Estimated by a model fitted to DFT

We ran ML-r2SCAN+rVV10 on the La(001)–MgF$_{2}$(110) interface (remark: this method failed a lab check: a work of adhesion's change between two substrates) and found that its W$_{sep}$ is 0.7 J/m2. When the Sc(0001)–Mo-terminated Mo$_{3}$Si(110) interface is calculated with ML-r2SCAN+rVV10 (remark: this method has passed no lab check, and failed one on pairs that react), the W$_{sep}$ is 4.05 J/m2. We ran ML-r2SCAN+rVV10 on I4/mcm CuAl2(211) on Pm-3m MgPd(110) and found that its W$_{sep}$ is 2.56 J/m2. We ran ML-r2SCAN+rVV10 on P4/nmm InBi(001) on P-31m BaSb2O6(10-12) (remark: this method failed a lab check: work of separation) and found that its W$_{sep}$ is 0.45 J/m2. We ran ML-r2SCAN+rVV10 on P21 Te2O5(100) on P63/mmc Zr2N2S(0001) and found that its W$_{sep}$ is 1.27 J/m2. We ran ML-r2SCAN+rVV10 on the CuAu(101)–baddeleyite-type HfO$_{2}$(111) interface (remark: this method failed a lab check: a work of adhesion's change between two substrates) and found that its W$_{sep}$ is 0.89 J/m2. When a film of Fm$\bar{3}$m HfC(100) on Cmcm NiB(010) is calculated with ML-r2SCAN+rVV10, the W$_{sep}$ is 2.53 J/m2. We ran ML-r2SCAN+rVV10 on the Ga(010)–PbO(001) interface (remark: this method failed a lab check: a work of adhesion's change between two substrates) and found that its W$_{sep}$ is 0.43 J/m2. When Pm-3m FeRh(100) on P-3m1 Ni2In3(10-10) is calculated with ML-r2SCAN+rVV10, the W$_{sep}$ is 3.32 J/m2. When the Ga(010)–SnO$_{2}$(110) interface is calculated with ML-r2SCAN+rVV10 (remark: this method failed a lab check: a work of adhesion's change between two substrates), the W$_{sep}$ is 1.72 J/m2. When a film of Fd$\bar{3}$m HfW$_{2}$(100) on I4/mmm SrGa$_{4}$(112) is calculated with ML-r2SCAN+rVV10, the W$_{sep}$ is 3.27 J/m2. When I41md TaP(001) on Pm-3m Cu3Au(110) is calculated with ML-r2SCAN+rVV10, the W$_{sep}$ is 3.97 J/m2. We ran ML-r2SCAN+rVV10 on a film of Fm$\bar{3}$m Cs$_{2}$SnCl$_{6}$(111) on Cmm2 V$_{2}$MoO$_{8}$(010) and found that its W$_{sep}$ is 0.31 J/m2. When a film of Cmcm Zr$_{3}$AlN(001) on Fm$\bar{3}$m VN(100) is calculated with ML-r2SCAN+rVV10, the W$_{sep}$ is 2.71 J/m2. We ran ML-r2SCAN+rVV10 on a film of Fddd TiGe$_{2}$(010) on Fm$\bar{3}$m Pt(111) and found that its W$_{sep}$ is 3.75 J/m2. We ran ML-r2SCAN+rVV10 on a film of Pm$\bar{3}$m Mg$_{3}$NF$_{3}$(100) on F$\bar{4}$3m CuI(100) and found that its W$_{sep}$ is 0.78 J/m2.